Estimates from a network trained on simulations.

According to ML-r²SCAN+rVV10, non-crystalline Si20Sr11.9Zr6.8Ba3.8O33.9N23.6 (remark: a learned potential made the glass) has a mass density (ρ) of 4.1 g/cc.

According to ML-r2SCAN, amorphous iron-nickel-tantalum (76 at.% Fe, 15 at.% Ni and 9 at.% Ta) (remark: a learned potential made the glass) has a mass density (ρ) of 9.1 g/cc.

At the ML-r²SCAN+rVV10 level, non-crystalline Y22Si18.7O37.4N22 (remark: a learned potential made the glass) shows a mass density (ρ) of 4.2 g/cc.

At the ML-r2SCAN level, amorphous cobalt-iron-silicon-boron (78 at.% Co, 9 at.% Fe, 4 at.% Si and 9 at.% B) (remark: a learned potential made the glass) shows a mass density (ρ) of 8.4 g/cc.

According to ML-r²SCAN+rVV10, non-crystalline arsenic-tellurium-selenium-sulfur (32 at.% As, 25 at.% Te, 35 at.% Se and 8 at.% S) (remark: a learned potential made the glass) has a mass density (ρ) of 4.7 g/cc.

According to ML-r²SCAN+rVV10, non-crystalline Si29.4Zr4.6Ba4.2O41.5N20.4 (remark: a learned potential made the glass) has a mass density (ρ) of 3.4 g/cc.

According to ML-r²SCAN+rVV10, amorphous B38N31Ca31 oxynitride with 13% N (remark: a learned potential made the glass) has a mass density (ρ) of 3.0 g/cc.

At the ML-r²SCAN+rVV10 level, non-crystalline In20.6Sn9.5Zn4.2Si3.8O61.8 (remark: a learned potential made the glass) shows a mass density (ρ) of 6.3 g/cc.